Rough figures, taken from calculations and perturbed at random

* monoclinic HfO2, first-neighbour pair formed by C on the O sublattice and a single O vacancy: approximate HSE06 (remark: C_O–v_O(+6) may not be converged) thermodynamic charge transition level (+6/+4) from the valence band 2.5 eV
* HfZrO4 in Pc, Ti on Hf's site, an ordered alloy: approximate HSE06 transition level for 0/-1 relative to the VBM 3.71 eV
* sapphire (Al2O3), Ca_Al-Mg_Al pair: approximate HSE06 pair binding energy (Ca_Al(0) + Mg_Al(0) → Ca_Al–Mg_Al(0)) 0.96 eV
* 4H-SiC in P63mc, C on Si's site next to Mg on Si's site: approximate HSE06 energy of the 0/-1 transition above the valence band top 0.82 eV